Q: What does ML-r²SCAN give for Nb at infinite dilution in Ag (silver)?
A: The solution energy relative to the elemental solute is 1.84 eV.

Q: What does ML-r²SCAN give for Ta2Mn6V2Cu3SnRh (I4/mmm)?
A: The bare plasma frequency ωpl is 2.60 eV.

Q: What does ML-RPBE give for a (100)-oriented surface of Hf2GaBi3 (No. 115)?
A: The RPBE ΔE_ads(*C) is 2.26 eV.

Task: estimate the ML-r2SCAN+rVV10 with HSE06 band edges result for 1L SnO contacted by Co (10-10) (remark: this method failed a lab check).
Answer: electron Schottky barrier 1.78 eV